Predictions of a model fitted to DFT (not calculations):

* Hg4TaY2PN8 (space group P3, #143), N antisite on the Hg site (N_Hg): ML-DD-RSH-CAM (remark: further charges may be stable) (+1/0) donor level above the valence band 1.18 eV
* Ta(100)/1L-WSi2N4: ML-r2SCAN+rVV10 unrelaxed interfacial cleavage energy 0.81 J m-2
* Co2ZnTeSe3 (space group P1, #1): ML-r2SCAN+rVV10 effective mass of holes 1.14 mₑ
* GaN/Ca0.6Ti0.4O1.02N0.25 interface: ML-r2SCAN with hybrid band edges (remark: a learned potential made the glass; this method failed a lab check) electron tunneling barrier 1.31 eV
* ZnCd4Se5 (space group I-4, #82): ML-r2SCAN and r2SCAN+rVV10 ε∞ 6.54
* W2N3 (11-21) surface (space group P-62m, #189): ML-r²SCAN surface energy σ 2.43 J m-2
* amorphous MgO/Ta2O5-doped SiO2 (4.1 mol% MgO and 1.5 mol% Ta2O5): an ML model of a learned potential density 2.35 g/cm^3
* fcc Ge, single silicon impurity atom: ML-r²SCAN enthalpy of dissolution of the solute from its elemental form 0.32 eV
* Y4Rh7Sn6 (space group Im-3m), (111) surface: ML-r²SCAN work function 3.97 eV
* alpha-SrGeP2O8 (311) surface, from the bulk band edges: ML-HSE06 ionization potential (IP) 9.34 eV
* W9Rh8Mo3Ti4 (space group P4mm, #99), W vacancy (V_W) diffusion, path: the easiest: ML-r2SCAN on a learned potential's paths E_mig 2.55 eV
* Sr2NCl (space group Fd-3m), Cl vacancy: ML-HSE06 (remark: further charges may be stable) (0/−1) acceptor level above the valence band 2.18 eV
* Nd9Ge8Sb4Pt21 (space group Ima2, #46): ML-r²SCAN resistivity ρ at 300 K 113 micro-ohm cm
* Ag2Li3FeO4 (space group Pnnm): ML-HSE06 ε∞ 4.34
* a-ZrO1.11N0.6: ML-r2SCAN+rVV10 (remark: a learned potential made the glass) Young's modulus 150 GPa
* Pd(111)/1L-PtS2: ML-r2SCAN+rVV10 unrelaxed interfacial cleavage energy 1.75 J m-2
* La2Sn5–AlN(000-1) interface: ML-r²SCAN interfacial energy 1.45 J m-2
* Y2GaIn (space group P21/m): ML-r2SCAN+rVV10 predicted Eg 0.00 eV
* Ba3Y2Cd5Pt5 (space group Pmm2), (121) surface: ML-r²SCAN oxygen adsorption energy calculated with the r²SCAN functional -1.45 eV
* NaNbO3–PbTiO3 heterointerface (substrate: YSc0.25In0.75O3(001)): an ML model of a dielectric-dependent hybrid+SOC (remark: this method failed a lab check) valence band lineup (NaNbO3 measured from PbTiO3) -0.98 eV
* ScMnCa2O6 (space group P21/c, #14): ML-r2SCAN+U predicted Eg 0.00 eV
* Ni3B–ZnTe(001) interface: ML-r²SCAN interfacial energy 1.37 J m-2
* a-B2O3-HfO2-SiO2 (molar ratio 23.5:39.5:37): ML-r2SCAN+rVV10 (remark: a learned potential made the glass) density 4.40 g/cm^3
* BaAs (space group P212121, #19): ML-r2SCAN+rVV10 r2SCAN-BTE orientationally averaged lattice thermal conductivity at 300 K in the isotopically pure limit 1.37 W/m·K
* Ti3Be6ZnBN8 (space group P21): ML-r2SCAN, quasi-harmonic to first order average linear CTE at 300 K (r2SCAN) 6.9 ppm/K
* Be4PrBO6F2 (space group P63/mmc, #194): ML-r2SCAN+rVV10 G-modulus 87 GPa
* Cu (space group Fm-3m), dilute Sr solute: ML-r²SCAN enthalpy of dissolution of the solute from its elemental form 2.96 eV
* CaSiB2O6 (space group R-3, #148), substitutional C impurity at the O site (C_O): ML-r2SCAN with HSE06 band edges (remark: further charges may be stable) (0/−1) acceptor level above the valence band 4.03 eV
* GaCuRh2 (space group I4/mmm, #139): ML-r²SCAN G-modulus 71 GPa
* NiTe2Rh3 (space group P6/mmm), (11-21) surface: ML-r²SCAN work function 4.58 eV
* Co2ScNa3Se6 (space group Aea2, #41): ML-r2SCAN+rVV10 average electron effective mass 0.97 mₑ
* amorphous WO3-doped Ta2O5 (9.5 mol% WO3): ML-r2SCAN+rVV10 (remark: a learned potential made the glass) per-atom formation energy -2.98 eV per atom